Q: What does ML-hybrid DFT (HSE06) give for orthorhombic Rh₂Ni₆CoAl₃Sc₄ in Cmce, orthorhombic?
A: The estimated band gap is 0.00 eV.

Task: estimate the ML-DFT (r2SCAN) result for Ga4CuSbN2 in Pmm2.
Answer: bulk modulus 99 GPa